Surrogate-model predictions

## baddeleyite-type HfO$_2$, substitutional Sc impurity at the Hf site paired with a substitutional Re impurity at the Hf site
ML-HSE06 hybrid DFT results
remark: shallow levels aren't counted
charge-state transition level (1+/2+) referenced to the VBM: 2.11 eV